Rough figures, taken from calculations and perturbed at random

Compound & Symmetry & Case & Functional & Result \\
\hline
bixbyite In2O3 & - & F_O-Si_In pair & approximate HSE06 & equilibrium binding energy at the host's own trapped hole's level 0.43 eV \\
beta-Si3N4 & - & H_i defect with C on the N sublattice as its nearest neighbour & approximate HSE06 & energy gain upon C_N(+1) + H_i(+1) → C_N–H_i(+2) -0.38 eV \\
corundum (Al2O3) & - & O monovacancy with F on the O sublattice as its nearest neighbour & approximate HSE06 & charge-conserving binding energy for F_O(-1) + v_O(0) → F_O–v_O(-1) 1.22 eV \\
wurtzite GaN & P63mc & Ge on Ga's site next to Zn on Ga's site & approximate HSE06 & binding energy with pair and constituents neutral 3.43 eV \\